Surrogate-model predictions

Ir₃Ge₇(110) on HfW₂(110)
functional: ML-estimated r²SCAN+rVV10
work per unit area to separate the interface into two free surfaces: 4.21 J/m^2

Ba₂ZrO₄(001) on RuSi(100)
functional: ML-estimated r²SCAN+rVV10
work per unit area to separate the interface into two free surfaces: 1.06 J/m^2